Within ML-DFT (r2SCAN), YCuZn6 (R-3m) is found to have a plasma energy ħω_p of 5.6 eV.
Al3W5 (P-4m2, no. 115) was studied in ML-DFT (r2SCAN), where its plasma energy ħω_p equals 3.1 eV.
La3Ni2Al4 (C2/m) was studied in ML-DFT (r2SCAN), where its plasma energy ħω_p equals 2.6 eV.
Within ML-DFT (r2SCAN), Y3Ag3Li8 (Immm) is found to have a plasma energy ħω_p of 3.5 eV.
HfBeGe (P63/mmc) was studied in ML-DFT (r2SCAN), where its intraband plasma energy at the r2SCAN level equals 2.7 eV.
Within ML-DFT (r2SCAN), GaZnCu2Sc4 (R-3m, no. 166) is found to have a plasma energy ħω_p of 3.9 eV.
Within ML-DFT (r2SCAN), Ga3Pt3Mg (R-3, no. 148) is found to have a plasma energy ħω_p of 3.6 eV.
AuMg3Sc4 (P4/mmm, no. 123) was studied in ML-DFT (r2SCAN), where its plasma energy ħω_p equals 3.3 eV.
Within ML-DFT (r2SCAN), HfTi4Al (Cmmm) is found to have a plasma energy ħω_p of 2.5 eV.
Within ML-r2SCAN+rVV10, Cu2Tl4U9Te18 (Cmcm, no. 63) is found to have a plasma energy ħω_p of 0.9 eV.
Within ML-DFT (r2SCAN), In3Pt4Ca2Sb (P-4m2, no. 115) is found to have a plasma energy ħω_p of 4.1 eV.
Ga4Rh2Sc5 (Pbam, no. 55) was studied in ML-DFT (r2SCAN), where its plasma energy ħω_p equals 2.9 eV.
CoFeNb (Pnma, no. 62) was studied in ML-DFT (r2SCAN), where its plasma energy ħω_p equals 2.7 eV.
ZrFeAl (P-6m2) was studied in ML-DFT (r2SCAN), where its plasma energy ħω_p equals 3.0 eV.
Within ML-DFT (r2SCAN), Au6Ir (R-3m, no. 166) is found to have a plasma energy ħω_p of 5.6 eV.
Ga2CoRhHf2 (P3m1, no. 156) was studied in ML-DFT (r2SCAN), where its plasma energy ħω_p equals 2.3 eV.
Al3Mn2Mo4C3 (C2/c, no. 15) was studied in ML-DFT (r2SCAN), where its plasma energy ħω_p equals 2.5 eV.
Pt3CuTe8 (C2/m, no. 12) was studied in ML-r2SCAN+rVV10, where its plasma energy ħω_p equals 3.9 eV.
Within ML-DFT (r2SCAN), Sc4FeCu3 (P4/mmm) is found to have a plasma energy ħω_p of 4.6 eV.
LaBi3Rh (P21/m, no. 11) was studied in ML-r2SCAN+rVV10, where its plasma energy ħω_p equals 3.0 eV.
Within ML-DFT (r2SCAN), CuNi12Sb3 (P-4m2, no. 115) is found to have a plasma energy ħω_p of 2.6 eV.
In3ZnSc12 (P4/mmm, no. 123) was studied in ML-DFT (r2SCAN), where its plasma energy ħω_p equals 2.4 eV.
Within ML-DFT (r2SCAN), Al4IrRh2La (R-3m, no. 166) is found to have a plasma energy ħω_p of 3.9 eV.
PdAu5In2 (Pbam) was studied in ML-DFT (r2SCAN), where its plasma energy ħω_p equals 6.4 eV.